Properties predicted by machine learning (not calculations).

Compound  Space group  Method  Transverse wave speed c$_{T}$ [km/s]
Ca$_{2}$Ag  P321  ML-r2SCAN  1.8
ordered SrTe$_{0.75}$S$_{0.25}$  Pmm2  ML-r2SCAN+rVV10  2.2
Sr$_{2}$Os$_{5}$Si$_{4}$  Fmmm  ML-r2SCAN  2.7
MgCo$_{6}$Ge$_{5}$  Cmmm  ML-r2SCAN  2.9
Ag2La3Te3  R-3  ML-r2SCAN  1.8
ordered Rb$_{0.5}$K$_{0.5}$ZnP  P$\bar{3}$m1  ML-r2SCAN+rVV10  2.9
Sr2Pt7AlO3  Cm  ML-r2SCAN  2.0
La2Te3  R-3c  ML-r2SCAN+rVV10  1.4
IrPd$_{2}$Li$_{4}$  Cmmm  ML-r2SCAN  2.2
ordered FeAs$_{1.5}$P$_{0.5}$  Pm  ML-r2SCAN  4.3
Mg$_{9}$Sc$_{4}$Au$_{3}$N$_{16}$  P4/mmm  ML-r2SCAN  3.9
Na(C$_{2}$F$_{4}$)$_{2}$(GeF$_{4}$)  Cc  ML-r2SCAN  1.5